Approximate values from a learned model:

Crystal; Space group; System; Functional; Remark; Result
zinc silicon phosphide; #122; Ho_Zn defect; ML-r2SCAN with HSE06 band edges; "further charges may be stable; 4f levels left out"; (0/+1) defect level above the top of the valence band 1.86 eV
Zr(0001)/CdTe(110); -; -; ML-r2SCAN+rVV10; this method failed a lab check; ideal work of separation (W_sep) 1.88 J/m2